Surrogate-model predictions

| crystal | theory | remark | W_sep [J m-2] |
|---|---|---|---|
| film of Pd(111) on HfC(110) | surrogate r2SCAN+rVV10 | this method has passed no lab check, and failed one on pairs that react | 4.6 |
| cubic LaH2(111)/cubic Cu(110) | surrogate r2SCAN+rVV10 | - | 2.2 |
| film of Hf(0001) on V2C(110) | surrogate r2SCAN+rVV10 | this method has passed no lab check, and failed one on pairs that react | 4.2 |
| orthorhombic ScSi(010)/monoclinic InTaO4(010) | surrogate r2SCAN+rVV10 | this method failed a lab check: work of separation | 2.2 |
| R-3m LiPb(11-20) on P-62m TaN(10-11) | surrogate r2SCAN+rVV10 | - | 1.8 |
| cubic La(100)/cubic ZnS(100) | surrogate r2SCAN+rVV10 | this method failed a lab check: work of separation | 2.9 |
| cubic C(100)/cubic PbF2(111) | surrogate r2SCAN+rVV10 | - | 0.9 |
| Ir(001) on Hf-ended SrHfO3(101) (orthorhombic perovskite structure) | surrogate r2SCAN+rVV10 | this method failed a lab check: a work of adhesion's change between two substrates | 1.9 |
| orthorhombic Cr3C2(001)/tetragonal TaO2(110) | surrogate r2SCAN+rVV10 | - | 2.6 |
| cubic YPt3(111)/hexagonal BN(0001) | surrogate r2SCAN+rVV10 | this method failed a lab check: work of separation | 0.5 |
| W(110) (Pm-3n)/cubic TiCoSb(110) | surrogate r2SCAN+rVV10 | this method failed a lab check: work of separation | 3.8 |
| cubic Li(100)/tetragonal RuIn3(101) | surrogate r2SCAN+rVV10 | this method failed a lab check: work of separation | 1.9 |
| monoclinic Ir4Si5(001)/hexagonal Tl(0001) | surrogate r2SCAN+rVV10 | - | 1.7 |
| cubic NdZn(110)/tetragonal Sn(110) | surrogate r2SCAN+rVV10 | - | 1.9 |
| film of Cu3Au(111) on NaF(001) | surrogate r2SCAN+rVV10 | this method failed a lab check: a work of adhesion's change between two substrates | 0.4 |
| cubic YB12(111)/tetragonal MnAl(001) | surrogate r2SCAN+rVV10 | - | 5 |
| orthorhombic Ni2Ge(001)/tetragonal KAlF4(102) | surrogate r2SCAN+rVV10 | this method failed a lab check: work of separation | 0.4 |
| orthorhombic PtGe2(110)/rhombohedral NaN3(01-12) | surrogate r2SCAN+rVV10 | this method failed a lab check: work of separation | 0.3 |
| tetragonal Zr3Te(101)/cubic YH2(111) | surrogate r2SCAN+rVV10 | - | 1.5 |
| P-6m2 NbN(10-10) on P4/mmm TiAlN2(001) [rock salt (100)] | surrogate r2SCAN+rVV10 | - | 4.2 |
| hexagonal Ti2AlN(0001)/rhombohedral Ca2Pt3O8(0001) | surrogate r2SCAN+rVV10 | this method failed a lab check: work of separation | 6.4 |
| I4/m Ti5Se4(100) on P21/m Pt6Si5(001) | surrogate r2SCAN+rVV10 | - | 1.3 |
| cubic ScRh3(110)/rhombohedral RbNdS2(10-11) | surrogate r2SCAN+rVV10 | this method failed a lab check: work of separation | 1.2 |
| cubic Cu2O(111)/trigonal CaMg2N2(0001) | surrogate r2SCAN+rVV10 | - | 1.6 |